Neural-network predictions for real and hypothetical materials (not first-principles results)

formula; symmetry; theory; electron band mass [m₀]
CaZrSi2O7; P2_1/c; ML-DFT-r2SCAN; 8
CuInZrSe3; P2_1/m; ML-DFT-r2SCAN; 0.7
Ta4Pt5Si5; I-4; ML-DFT-r2SCAN; 0.6
AgRh(SO4)2; C2/m; ML-DFT-r2SCAN; 2.0
NaZnBr4; P2_1/c; ML-r²SCAN+rVV10; 6
SrBaZrPuO6; F-43m; ML-DFT-r2SCAN; 8
Mg4Zn4TeSe5S2; I-42m; ML-DFT-r2SCAN; 0.20
Ga4Al2O9; P-3c1; ML-r²SCAN+rVV10; 0.3
Mg7U2Cd4Ni17O34; Pmm2; ML-DFT-r2SCAN; 9
C8H5ClN2O6; P-1; ML-r²SCAN+rVV10; 7
Sr2USe4; Pbam; ML-r²SCAN+rVV10; 6
CaAgSCl; Pnma; ML-r²SCAN+rVV10; 0.4
Ca5Ag2N4; P4/ncc; ML-DFT-r2SCAN; 0.8
MgZnGe2P4; I-4; ML-DFT-r2SCAN; 0.4
UVF6; C2/m; ML-r²SCAN+U+rVV10; 4
C23H12OTi2; C2; ML-r²SCAN+rVV10; 9
Mg2SeS; P3m1; ML-r²SCAN, without spin-orbit coupling, over all directions; 0.25
NaSrCaGeN3; C2/c; ML-DFT-r2SCAN; 0.3
Ni4H10CrN2O4; C2/m; ML-r²SCAN+rVV10; 4
Mn4Fe3SnBi6W2O24; P-1; ML-r²SCAN+U; 1.7
Sr4Al6Cr3Au2O20; Cmcm; ML-DFT-r2SCAN; 5
Be2SnGeP4; Pmn21; ML-r²SCAN+rVV10; 0.4
ZrTiPd2Sn2; Pm; ML-DFT-r2SCAN; 0.8
K4PbMg3O12; Im-3m; ML-DFT-r2SCAN; 0.7